Estimates for ideal, clean interfaces

ML-predicted r²SCAN+rVV10 gives Pnnm FeSe2(001) on P42/mnm TiO2(100) a work of separation per unit area of 0.43 J/m².
ML-predicted r²SCAN+rVV10 gives Cu3VS4(110) covered by AlGaN2(100) [wurtzite (11-20)] a work of separation per unit area of 1.05 J/m².
ML-predicted r²SCAN+rVV10 gives Ba2ZrS4(001) covered by cubic ZnS(110) a work of separation per unit area of 0.44 J/m².
ML-predicted r²SCAN+rVV10 gives KInTe2(100) covered by CoGa3(111) (remark: this method failed a lab check: work of separation) a work of separation per unit area of 0.69 J/m².
ML-predicted r²SCAN+rVV10 predicts that Bi3Se4(0001) covered by GdSb(100) has a work of separation per unit area of 0.92 J/m².
ML-predicted r²SCAN+rVV10 gives Ba2MgWO6(111) covered by BiNbO4(010) a work of separation per unit area of 1.47 J/m².
ML-predicted r²SCAN+rVV10 gives TiAl3(001) covered by Fe(100) a work of separation per unit area of 4.31 J/m².
ML-predicted r²SCAN+rVV10 gives Nd2O3(0001) covered by Zr(0001) (remark: this method failed a lab check: work of separation) a work of separation per unit area of 1.87 J/m².